At the ML-r2SCAN on a learned potential's paths level, aluminum vacancy migration in cubic GaAl3 (space group Pm-3m) (path: the easiest) shows an activation energy for migration of 0.67 eV.